# Approximate values from a learned model

ML-r²SCAN run on PtSi3P2 (space group #1) finished: formation energy = -0.45 eV/atom
ML-r2SCAN with HSE06 band edges run on V3B2 on top of c-BN(110) (remark: this method failed a lab check) finished: n-type Schottky barrier = 3.07 eV
ML-r2SCAN+rVV10 run on CsCaAs (space group #129) finished: m_h* = 2.25 m0
ML-r2SCAN, quasi-harmonic to first order run on scandium borate (space group #167) finished: mean linear thermal expansion coefficient at room temperature from r2SCAN = 4.9 ×10⁻⁶ K⁻¹
ML-r2SCAN+rVV10 run on C8H8N2S (space group #2) finished: m_h* = 6.6 m0
ML-r2SCAN+rVV10 run on a-Ag79Sb7S14 (remark: a learned potential made the glass) finished: energy of formation = 0.03 eV/atom
ML-r2SCAN+U run on Sc8Mn9Al4Cu3O24 (space group #193) finished: m_h* = 7.9 m0
ML-r²SCAN run on Nb2ReSi(110) surface (space group #86) finished: WF = 3.97 eV